# Output of a DFT surrogate

* HfRh3/β-Ga2O3(100) interface: ML-r2SCAN meta-GGA interfacial energy σ 0.13 J/m^2
* ZrGe2/O-terminated diamond(110) interface: ML-r2SCAN meta-GGA interfacial energy σ -2.77 J/m^2
* LaCu2/Ga2AsP(001) interface: ML-r2SCAN meta-GGA interfacial energy σ -1.33 J/m^2
* CoGa on Ga2AsSb(001): ML-r2SCAN meta-GGA interfacial energy σ 0.83 J/m^2
* ScSi/ZnSe(110) interface: ML-r2SCAN meta-GGA interfacial energy σ -0.88 J/m^2
* HfGa2 on AlN(000-1): ML-r2SCAN meta-GGA interfacial energy σ 2.06 J/m^2
* In on SiGe(001): ML-r2SCAN meta-GGA interfacial energy σ 0.52 J/m^2
* CuAl/InP(110) interface: ML-r2SCAN meta-GGA interfacial energy σ 0.95 J/m^2
* α-FeSi2 on ZnSe(001): ML-r2SCAN meta-GGA interfacial energy σ 1.80 J/m^2
* ZrOs/SiGe(110) interface: ML-r2SCAN meta-GGA interfacial energy σ 0.66 J/m^2
* Er5Si3/O-terminated diamond(001) interface: ML-r2SCAN meta-GGA interfacial energy σ -5.34 J/m^2
* ScCu2Ga on AlGaAs2(110): ML-r2SCAN meta-GGA interfacial energy σ 0.20 J/m^2
* Ni3Si/ZnO(000-1) interface: ML-r2SCAN meta-GGA interfacial energy σ 1.43 J/m^2
* Ag3Sn/ZnO(000-1) interface: ML-r2SCAN meta-GGA interfacial energy σ 0.88 J/m^2
* Lu3Si5/β-Ga2O3(001) interface: ML-r2SCAN meta-GGA interfacial energy σ -2.92 J/m^2
* Nb3Ir/BP(110) interface: ML-r2SCAN meta-GGA interfacial energy σ 1.52 J/m^2